Surrogate-model predictions

Compound  Symmetry  Method  Remark  Result
amorphous Si0.76Al0.24O0.75N0.75  -  ML-r²SCAN+rVV10  a learned potential made the glass  Young's modulus of elasticity 172 GPa
L12 NbRh3(100) on top of cubic GaP(100)  -  ML-r²SCAN+rVV10 with HSE06 band edges  this method failed a lab check  electron barrier height 1.56 eV
Hg2MnSnTeSe3  Cm  ML-HSE06 hybrid DFT  -  estimated energy gap 0.48 eV
CeOSe  P4/nmm  ML-r2SCAN meta-GGA  without LO-TO splitting  highest Γ-point phonon frequency 437 cm-1
tetragonal InGaAs2(001) [zincblende (100)] with an orthorhombic NiSi(111) overlayer  -  ML-r²SCAN+rVV10  this method failed a lab check  work of separation 1.80 J/m^2
Ca23AgGa72  P-6m2  ML-r2SCAN meta-GGA  -  estimated energy gap 0.00 eV
Y4Zr5V5Co5 (103) surface  P4mm  ML-r2SCAN meta-GGA  -  surface energy σ 1.64 J/m^2
film of Si0.7Hf0.3O2 on single-layer MoS2  -  ML-r²SCAN with hybrid band edges  a learned potential made the glass; this method failed a lab check  electron tunneling barrier 2.81 eV